Neural-network predictions for known or invented materials (not first-principles results).

When MnZnBiPd7Pt9 (space group P-1) is calculated with ML-r2SCAN, the ħω_p is 3.17 eV. When F5OSrTa (space group #59) is calculated with ML-r2SCAN+rVV10, the bulk modulus is 66 GPa. We ran ML-r2SCAN on a neutral Eu vacancy (VEu) in EuNaO2 (space group #166) (in the europium-rich limit) and found that its formation energy E_f is 8.86 eV. We ran ML-r2SCAN on a (331) slab of Ir7Rh (space group #225) and found that its r²SCAN adsorption energy of H2O is -0.68 eV. When the (010) surface of In2Al3Sb5 (space group Pmn21) is calculated with ML-r2SCAN, the E_ads(H) from r2SCAN is 0.58 eV. When Fr9PaRb5Sc2Te12 (space group #117) is calculated with ML-r2SCAN, the effective hole mass is 31.2 m₀. We ran ML-r2SCAN+D4 on YInTeS (space group F-43m) and found that its shear elastic modulus is 18.9 GPa. When a (100) slab of NiSbSn (space group #31) is calculated with ML-r2SCAN, the E_surf is 0.87 J/m^2. When the hexagonal close-packed Os (0001)/tetragonal CsN3 (110) contact is calculated with ML-r2SCAN+rVV10 with HSE06 band edges (remark: this method failed a lab check), the Schottky barrier Φn is 4.29 eV. When the (010) surface of VB2O4 (space group Pbcn) is calculated with ML-r2SCAN+U, the valence band maximum below the vacuum level is 4.04 eV. When AgAu2Mn2NiTe12 (space group #82) is calculated with ML-r2SCAN+rVV10, the formation enthalpy is -0.13 eV per atom. When a neutral Co vacancy in CoAu2Cu (space group R-3m) (Co-rich) is calculated with ML-r2SCAN, the formation energy E_f is 0.48 eV. We ran ML-RPBE on a (0001) slab of molybdenum disulfide (space group #194) and found that its E_ads(H) from RPBE is 1.58 eV. When a Li (110)/Si-terminated La2SiO5 (010) (X1 oxyorthosilicate structure) stack is calculated with ML-r2SCAN+rVV10 (remark: this method failed a lab check), the reversible work per unit area to separate the interface into two free surfaces is 0.96 J/m^2. When BrI5Rb6 (space group #12) (at T = 300 K) is calculated with ML-r2SCAN+rVV10, the isotope-pure lattice thermal conductivity (LTC) is 0.73 W/(m·K). When CuMnPd3 (space group #15) is calculated with ML-r2SCAN, the shear elastic modulus is 54 GPa. When HfNiO6SrY (space group #2) (at T = 300 K) is calculated with ML-r2SCAN, the isotope-pure lattice thermal conductivity (LTC) is 3.4 W/(m·K). When the (111) surface of NaTaWN4 (space group C2221) (from the bulk band edges) is calculated with ML-r2SCAN, the valence band maximum below the vacuum level is 5.59 eV. When a CoAl (110)/HfN (001) (rock salt structure) stack is calculated with ML-r2SCAN+rVV10 (remark: this method failed a lab check), the reversible work per unit area to separate the interface into two free surfaces is 3.07 J/m^2. We ran ML-r2SCAN on KO16RbTm2W4 (space group #6) and found that its conduction-band effective mass is 4.5 m₀. We ran ML-r2SCAN+rVV10 on Be(0001) on W-ended WC(0001) (tungsten carbide structure) (remark: this method failed a lab check) and found that its reversible work per unit area to separate the interface into two free surfaces is 4.52 J/m^2. We ran ML-r2SCAN on Rh and Pd on each other's sites in Pd3Rh (space group #221) (charge: 0) and found that its site-exchange energy for two neighboring atoms is 0.16 eV. When amorphous SiO2/HfO2 with an oxide layer of 50% Cs and 50% Lu, at 10.9×10¹⁴ cations/cm² is calculated with ML-r2SCAN (remark: a learned potential made the glass; this method failed a lab check; the HfO2 is largely crystalline), the threshold voltage shift is -1.094 V. When YThAu2InSn (space group P-4m2) is calculated with ML-HSE06, the estimated energy gap is 0.21 eV.